# ML estimates for real and hypothetical materials (not calculations)

With ML-r2SCAN+rVV10 with HSE06 band edges, we obtain for AgMg(110) on SrHfO3(001) (orthorhombic perovskite structure) an electron barrier of 1.55 eV. With ML-r2SCAN+rVV10, we obtain for glassy 54.3SiO₂·26.6BaO·12.8TiO₂·6.4B₂O₃ (remark: a learned potential made the glass) a Young's modulus of 52.6 GPa. With ML-HSE06, we obtain for the (101) surface of K2TePtBr10 [I-4] (from the bulk band edges) an ionization potential of 7.04 eV. Calculations on the (0 0 1) face of In₃₁Al₂₉O [Cm, #8] with ML-r2SCAN yield an adsorption energy of F by r2SCAN of -0.96 eV. With ML-HSE06, we obtain for La5SbTe4 [Immm] an estimated band gap of 0.00 eV. Calculations on Ca₃Se₂As₄ [P2₁/c, #14] with ML-r2SCAN yield a static permittivity of 16.0. Calculations on the GaPH₃F₃ homobilayer with ML-r2SCAN+rVV10 (remark: this method failed a lab check) yield a work of separation of 0.273 J/m². With ML-r2SCAN+rVV10, we obtain for CoS2 [Pnnm] an estimated band gap of 0.00 eV.